Properties predicted by machine learning for possibly hypothetical materials (not first-principles results):

| Formula | Theory | Remark | Mass density [g/cm^3] |
|---|---|---|---|
| non-crystalline B-W-N-Mo (30 at.% W, 9 at.% N and 5 at.% Mo, balance B) | ML-r2SCAN | a learned potential made the glass | 11.23 |
| non-crystalline Se-Sn-Te-Bi (16 at.% Sn, 13 at.% Te and 11 at.% Bi, balance Se) | ML-r2SCAN+rVV10 | a learned potential made the glass | 5.40 |
| a-Co-Zr-Ta-Cr (22 at.% Zr, 10 at.% Ta and 10 at.% Cr, balance Co) | ML-r2SCAN | a learned potential made the glass | 9.06 |
| amorphous Co45Al28Si27 oxide | ML-r2SCAN+rVV10 | a learned potential made the glass | 3.64 |
| non-crystalline aluminum zinc tin oxide (Al₀.₅Zn₀.₃₅Sn₀.₁₅O₁.₄) | ML-r2SCAN+rVV10 | a learned potential made the glass | 4.56 |
| non-crystalline zirconium strontium oxide (Zr₀.₆₉Sr₀.₃₁O₁.₆₉) | ML-r2SCAN+rVV10 | a learned potential made the glass | 5.06 |
| amorphous B26Si26Ta25Al23 oxide | ML-r2SCAN+rVV10 | a learned potential made the glass | 3.85 |
| non-crystalline B-Zr-Cu-Mo (35 at.% Zr, 17 at.% Cu and 4 at.% Mo, balance B) | ML-r2SCAN | a learned potential made the glass | 6.48 |